Properties predicted by machine learning (not simulated directly):

monoclinic scandium disilicate (Sc2Si2O7) (No. 12), Co atom occupying a Sc lattice site
functional: ML-r2SCAN with HSE06 band edges
remark: further charges may be stable
charge-state transition level (0/-1) referenced to the VBM: 2.8 eV

wurtz-stannite CdAg2GeS4, Se atom occupying a S lattice site
functional: ML-DD-RSH-CAM
remark: further charges may be stable
charge-state transition level (0/-1) referenced to the VBM: 2.3 eV

Mg2Si2AsP3 (C2), C on P's site
functional: ML-r2SCAN with HSE06 band edges
remark: further charges may be stable
charge-state transition level (0/-1) referenced to the VBM: 0.2 eV

monoclinic Ca4NdO10B3 (No. 8), B interstitial
functional: ML-HSE06
remark: further charges may be stable; 4f levels left out
charge-state transition level (0/-1) referenced to the VBM: 4.9 eV